Machine-learning estimates, not calculations

With estimated r²SCAN+rVV10, we obtain for P6/mmm NbAu2(11-20) on P-3m1 Ta2C(01-11) a work of separation of 3.66 J/m^2. With estimated r²SCAN+rVV10, we obtain for cubic HfIr<sub>3</sub>(111) on top of cubic HoTl(110) a work of separation of 3.48 J/m^2. Calculations on tetragonal TaO<sub>2</sub>(100) on top of tetragonal FePt(001) with estimated r²SCAN+rVV10 yield a work of separation of 2.97 J/m^2. With estimated r²SCAN+rVV10, we obtain for tetragonal RuO<sub>2</sub>(100) on top of orthorhombic NiGe(101) a work of separation of 2.19 J/m^2. Calculations on rhombohedral Sr<sub>2</sub>NI(0001) on top of orthorhombic Gd<sub>3</sub>GaO<sub>6</sub>(110) with estimated r²SCAN+rVV10 yield a work of separation of 0.28 J/m^2. With estimated r²SCAN+rVV10, we obtain for monoclinic Pt<sub>3</sub>Si(11-1) on top of tetragonal AgLaOS(001) (remark: this method failed a lab check: work of separation) a work of separation of 1.97 J/m^2. With estimated r²SCAN+rVV10, we obtain for R-3m SrSn2As2(0001) on C2/m TiO(20-1) a work of separation of 0.94 J/m^2. Calculations on hexagonal Lu(10-10) on top of cubic Au(110) with estimated r²SCAN+rVV10 yield a work of separation of 4.07 J/m^2.